Output of a DFT surrogate (not calculations)

With ML-r2SCAN, we obtain for Mg3Pt3Zn2 (Immm, #71) a bulk modulus of 123 GPa.
With ML-r²SCAN with HSE06 band edges, we obtain for the ScIn3/ZnTe(001) interface (remark: this method failed a lab check) an electron barrier height of 0.78 eV.
Calculations on a (011)-oriented surface of ScAl3O6 (P2_1/c, #14) with ML-r2SCAN yield a surface energy γ of 1.52 J/m2.
With ML-r²SCAN+rVV10, we obtain for C15H9Br3N2O2 (P1) an average electron effective mass of 6.8 m₀.
With ML-r²SCAN+rVV10, we obtain for a-Si0.85B0.15O0.133N1.195 (remark: a learned potential made the glass) a mass per unit volume of 2.92 g/cc.
Calculations on Cu2CdSiTe4(001) on MnF2(100) with ML-r²SCAN+rVV10 (remark: this method failed a lab check) yield a work of separation of 0.33 J/m2.
With ML-r2SCAN, we obtain for Pt12ZnSn3 (P4/mmm, #123) a formation enthalpy of -0.39 eV/atom.
With ML-r2SCAN, we obtain for Fr2Pb2Ge2O7 (P-3m1) an ε∞ of 3.48.
With ML-r2SCAN, we obtain for TaNb6 (I4/mmm, #139) a formation enthalpy of 0.00 eV/atom.
Calculations on RbLuP2O7 (P2_1/c, #14) with ML-r²SCAN+rVV10, averaged at 300 K yield an avg. mh* of 10.3 m₀.
Calculations on K2CaF4 (Pbam, #55) with ML-HSE06 yield a predicted bandgap energy of 8.29 eV.
Calculations on the β-Ga2O3/β-(Al0.625Ga0.375)2O3 heterojunction, (010) orientation, at the in-plane lattice constant of β-AlIn0.5Ga0.5O3 with an ML model of a dielectric-dependent hybrid+SOC (remark: this method failed a lab check) yield a barrier height for electrons going from β-Ga2O3 to β-Al1.25Ga0.75O3 of 1.23 eV.
With ML-r2SCAN, we obtain for Zr4RhCu (P4/mmm, #123) a formation enthalpy of -0.34 eV/atom.
With ML-r2SCAN, we obtain for Ta9Mn14P3C8 (P-62m, #189) a predicted bandgap energy of 0.00 eV.
Calculations on Sc2MgC (R-3m, #166) with ML-r2SCAN yield a formation enthalpy of -0.43 eV/atom.
With ML-r²SCAN+rVV10, we obtain for bilayer NbTaS4 (remark: this method failed a lab check) a work of separation of 0.367 J/m2.
With ML-r²SCAN+rVV10, we obtain for InAsSe3 (Pmn2_1, #31) a mh of 0.80 m₀.
Calculations on P-3m1 La2O3(01-11) on Pnma CuSbS2(001) with ML-r²SCAN+rVV10 with HSE06 band edges yield a barrier height for holes going from La2O3 to CuSbS2 of -1.46 eV.
Calculations on the ZrTe2/1L WS2 contact with ML-r²SCAN+rVV10 yield a work of adhesion W_adh for rigid separation of 0.27 J/m2.
With ML-r²SCAN+rVV10, we obtain for Cmcm SrSn(010) on Fd-3m Si(110), fit 2 (remark: this method failed a lab check) a work of separation of 1.29 J/m2.
Calculations on In0.125Al0.625Ga0.25N/Al0.75Ga0.25N on In0.0625Al0.6875Ga0.25N(0001) with ML-HSE06+SOC (remark: this method failed a lab check) yield a barrier height for electrons going from In0.125Al0.625Ga0.25N to Al0.75Ga0.25N of 0.65 eV.
With an ML model of a learned potential, we obtain for amorphous Al53S47 oxynitride with 34% N a density (d) of 3.13 g/cc.
Calculations on the point defect Fe_{Bi} in BiScS3 (P2_1/m, #11) with ML-r²SCAN+rVV10 with HSE06 band edges (remark: further charges may be stable) yield a (0/−1) thermodynamic transition level above the valence band edge of 0.93 eV.
With ML-r2SCAN, we obtain for GaIn(PO4)2 (I-4m2) an ε∞ of 3.26.
Calculations on In(SH)2Cl (Pnma, #62) (at 300 kelvin) with ML-r²SCAN+rVV10 yield an isotope-pure lattice thermal conductivity (LTC) of 2.29 W m⁻¹ K⁻¹.
With ML-r²SCAN+rVV10 with HSE06 band edges, we obtain for the trigonal GeO2(10-10)/rhombohedral Al2O3(0001) interface a barrier height for holes going from GeO2 to Al2O3 of -0.52 eV.
Calculations on a (211)-oriented surface of Ti3Mg (Pm-3n, #223) with ML-r2SCAN yield a work function of 3.66 eV.
Calculations on Nb2WB2 (P4/mbm) with ML-r2SCAN yield a predicted bandgap energy of 0.00 eV.
With ML-r2SCAN, we obtain for S and H on each other's sites in C10H2I2O2S2 (P21/c) (charge: 0) a defect formation energy E_form of a closely spaced antisite pair of 1.06 eV.
With ML-HSE06 on a learned potential's paths, we obtain for interstitial P diffusion in Ba3AsP2 (P-62m, #189) (path: the easiest) an E_mig of 0.85 eV.
With ML-r2SCAN, we obtain for MgPd2Te6 (R-3) a rigidity modulus of 20.8 GPa.
Calculations on titanium containing dissolved lanthanum at 400 kelvin with ML-r2SCAN yield a ΔG_seg at grain boundaries of -0.48 eV.